Estimated by a model fitted to DFT

{"formula": "film of Cu3Ge (001) on Ge2ON2 (110)", "xc": "ML-predicted r2SCAN+rVV10", "remark": "this method failed a lab check: work of separation", "work of separation (WoS) [J/m²]": 1.48}
{"formula": "film of Ti5Si3 (10-10) on PtSn2 (110)", "xc": "ML-predicted r2SCAN+rVV10", "work of separation (WoS) [J/m²]": 2.81}
{"formula": "Ca (001)/N-terminated TaN (0001) (tungsten carbide type)", "xc": "ML-predicted r2SCAN+rVV10", "remark": "this method has passed no lab check, and failed one on pairs that react", "interfacial cleavage energy [J/m²]": 4.12}
{"formula": "Pb (001)/Ru-terminated caesium chloride-type RuSi (111)", "xc": "ML-predicted r2SCAN+rVV10", "remark": "this method has passed no lab check, and failed one on pairs that react", "interfacial cleavage energy [J/m²]": 2.01}
{"formula": "film of ScNi2 (100) on Rb2O (100)", "xc": "ML-predicted r2SCAN+rVV10", "remark": "this method failed a lab check: work of separation", "work of separation (WoS) [J/m²]": 2.06}
{"formula": "film of Gd2Ti2O7 (110) on ScTaO4 (110)", "xc": "ML-predicted r2SCAN+rVV10", "work of separation (WoS) [J/m²]": 1.57}
{"formula": "P4/mbm Nb3Si2(110) on Pbcn W2C(010)", "xc": "ML-predicted r2SCAN+rVV10", "work of separation (WoS) [J/m²]": 5.12}
{"formula": "film of YIr2 (111) on AuSn4 (010)", "xc": "ML-predicted r2SCAN+rVV10", "work of separation (WoS) [J/m²]": 3.13}
{"formula": "Ca(001) on YVO4(110) (zircon structure)", "xc": "ML-predicted r2SCAN+rVV10", "remark": "this method failed a lab check: a work of adhesion's change between two substrates", "interfacial cleavage energy [J/m²]": 1.33}
{"formula": "film of V2C (010) on tetragonal GeO2 (100)", "xc": "ML-predicted r2SCAN+rVV10", "remark": "this method failed a lab check: work of separation", "work of separation (WoS) [J/m²]": 3.18}
{"formula": "Fm-3m PrH2(111) on Fm-3m Pt(100)", "xc": "ML-predicted r2SCAN+rVV10", "work of separation (WoS) [J/m²]": 3.81}
{"formula": "film of Zr3O (0001) on Mg2GeO4 (111)", "xc": "ML-predicted r2SCAN+rVV10", "remark": "this method failed a lab check: work of separation", "work of separation (WoS) [J/m²]": 4.47}
{"formula": "film of V3Si (100) on VB2 (10-12)", "xc": "ML-predicted r2SCAN+rVV10", "work of separation (WoS) [J/m²]": 4.53}
{"formula": "Pm-3m YZn(110) on Cmc21 Al4CO4(110)", "xc": "ML-predicted r2SCAN+rVV10", "remark": "this method failed a lab check: work of separation", "work of separation (WoS) [J/m²]": 1.6}
{"formula": "film of IrGe4 (10-11) on Th (100)", "xc": "ML-predicted r2SCAN+rVV10", "work of separation (WoS) [J/m²]": 2.74}
{"formula": "film of Hf5Te4 (100) on ScAs (100)", "xc": "ML-predicted r2SCAN+rVV10", "work of separation (WoS) [J/m²]": 0.41}
{"formula": "film of Ni3Sn4 (100) on BaS3 (001)", "xc": "ML-predicted r2SCAN+rVV10", "remark": "this method failed a lab check: work of separation", "work of separation (WoS) [J/m²]": 1.51}
{"formula": "film of Al (100) on BeO (11-20)", "xc": "ML-predicted r2SCAN+rVV10", "remark": "this method failed a lab check: work of separation", "work of separation (WoS) [J/m²]": 0.52}
{"formula": "film of NaTmS2 (10-14) on IrP3 (100)", "xc": "ML-predicted r2SCAN+rVV10", "work of separation (WoS) [J/m²]": 0.92}
{"formula": "film of Nb (110) on LuTaO4 (010)", "xc": "ML-predicted r2SCAN+rVV10", "remark": "this method failed a lab check: work of separation", "work of separation (WoS) [J/m²]": 1.55}
{"formula": "film of TmAu (110) on LaZn5 (11-21)", "xc": "ML-predicted r2SCAN+rVV10", "work of separation (WoS) [J/m²]": 2.26}
{"formula": "Ag (001)/B-terminated aluminium diboride-type YB2 (0001)", "xc": "ML-predicted r2SCAN+rVV10", "remark": "this method has passed no lab check, and failed one on pairs that react", "interfacial cleavage energy [J/m²]": 3.07}
{"formula": "film of TaNi2 (001) on InGaZnO4 (11-20)", "xc": "ML-predicted r2SCAN+rVV10", "remark": "this method failed a lab check: work of separation", "work of separation (WoS) [J/m²]": 2.34}
{"formula": "film of GdVO4 (100) on CaMg2N2 (0001)", "xc": "ML-predicted r2SCAN+rVV10", "work of separation (WoS) [J/m²]": 1.02}
{"formula": "film of LaN (100) on LaSeF (10-10)", "xc": "ML-predicted r2SCAN+rVV10", "work of separation (WoS) [J/m²]": 0.52}
{"formula": "film of tetragonal YSi2 (103) on PbTe (111)", "xc": "ML-predicted r2SCAN+rVV10", "remark": "this method failed a lab check: work of separation", "work of separation (WoS) [J/m²]": 0.51}
{"formula": "film of TaNi3 (010) on Al2Ge2O7 (100)", "xc": "ML-predicted r2SCAN+rVV10", "remark": "this method failed a lab check: work of separation", "work of separation (WoS) [J/m²]": 2.28}
{"formula": "film of ZrRu (110) on YMg (110)", "xc": "ML-predicted r2SCAN+rVV10", "work of separation (WoS) [J/m²]": 2.93}
{"formula": "film of Fe (100) on ZnGa2S4 (100)", "xc": "ML-predicted r2SCAN+rVV10", "remark": "this method failed a lab check: work of separation", "work of separation (WoS) [J/m²]": 1.39}
{"formula": "La (001)/zircon-type YVO4 (110)", "xc": "ML-predicted r2SCAN+rVV10", "remark": "this method failed a lab check: a work of adhesion's change between two substrates", "interfacial cleavage energy [J/m²]": 1.49}
{"formula": "film of ZrB12 (110) on W2C (010)", "xc": "ML-predicted r2SCAN+rVV10", "work of separation (WoS) [J/m²]": 4.69}
{"formula": "film of Nb4N5 (001) on CaO (100)", "xc": "ML-predicted r2SCAN+rVV10", "remark": "this method failed a lab check: work of separation", "work of separation (WoS) [J/m²]": 1.3}